{"compound": "V2LuFr3O8", "space_group": "P-3m1", "method": "ML-r2SCAN shifted to the HSE06 gap", "absorption coefficient at 589 nm from direct transitions [per μm]": 0.0}
{"compound": "V13Li4K2O15F27", "space_group": "I-4", "method": "ML-r2SCAN+U shifted to the HSE06 gap", "absorption coefficient at 589 nm from direct transitions [per μm]": 0.0}
{"compound": "Si10H14B2CoCl4N2O4", "space_group": "P-1", "method": "ML-r2SCAN+rVV10 shifted to the HSE06 gap", "absorption coefficient at 589 nm from direct transitions [per μm]": 0.0}
{"compound": "CdYCsI6", "space_group": "P-31c", "method": "ML-r2SCAN+rVV10 shifted to the HSE06 gap", "absorption coefficient at 589 nm from direct transitions [per μm]": 0.0}
{"compound": "HfGeAs2O9", "space_group": "C2/m", "method": "ML-r2SCAN shifted to the HSE06 gap", "absorption coefficient at 589 nm from direct transitions [per μm]": 0.0}
{"compound": "KPbGaF6", "space_group": "P-1", "method": "ML-r2SCAN shifted to the HSE06 gap", "absorption coefficient at 589 nm from direct transitions [per μm]": 0.0}
{"compound": "NiPbTeO6", "space_group": "P312", "method": "ML-r2SCAN+U shifted to the HSE06 gap", "absorption coefficient at 589 nm from direct transitions [per μm]": 3.6}
{"compound": "PtGeTe", "space_group": "Pca21", "method": "ML-r2SCAN shifted to the HSE06 gap", "absorption coefficient at 589 nm from direct transitions [per μm]": 50.9}
{"compound": "Li2Mn(CoO3)(PO4)", "space_group": "P21/m", "method": "ML-r2SCAN+U shifted to the HSE06 gap", "absorption coefficient at 589 nm from direct transitions [per μm]": 0.0}
{"compound": "KMgSb", "space_group": "P4/nmm", "method": "ML-r2SCAN+rVV10 shifted to the HSE06 gap", "absorption coefficient at 589 nm from direct transitions [per μm]": 0.3}
{"compound": "FeSr7Si4O16", "space_group": "P-1", "method": "ML-r2SCAN+U shifted to the HSE06 gap", "absorption coefficient at 589 nm from direct transitions [per μm]": 0.0}
{"compound": "C10H19Cl2N5O2", "space_group": "P21", "method": "ML-r2SCAN+rVV10 shifted to the HSE06 gap", "absorption coefficient at 589 nm from direct transitions [per μm]": 0.0}
{"compound": "C3H4BrN3O3Pb", "space_group": "Pna21", "method": "ML-r2SCAN shifted to the HSE06 gap", "absorption coefficient at 589 nm from direct transitions [per μm]": 0.0}
{"compound": "FeKCs2I6", "space_group": "Fm-3m", "method": "ML-r2SCAN+U+rVV10 shifted to the HSE06 gap", "absorption coefficient at 589 nm from direct transitions [per μm]": 2.7}
{"compound": "CrSrON2", "space_group": "Pmc21", "method": "ML-r2SCAN shifted to the HSE06 gap", "absorption coefficient at 589 nm from direct transitions [per μm]": 2.8}
{"compound": "Na2UTiS6", "space_group": "R3", "method": "ML-r2SCAN shifted to the HSE06 gap+SOC", "absorption coefficient at 589 nm from direct transitions [per μm]": 17.5}